A fitted model's guesses for real and hypothetical materials (not simulated directly)

ML-DFT-r2SCAN predicts that amorphous ZrO₂ with a Sr₃Au metal gate (remark: a learned potential made the glass; this method failed a lab check) has an effective metal work function of 3.54 eV.